Surrogate-model predictions for known or invented materials (not simulated directly).

Compound	Space group	System	Functional	Result
La<sub>2</sub>PdZn<sub>2</sub>	Immm, orthorhombic	(011) facet	ML-r2SCAN	workfunction 2.66 eV
Gd2NiO4	Cmce	(100) surface, from the bulk band edges	ML-r2SCAN	VBM depth below vacuum 5.21 eV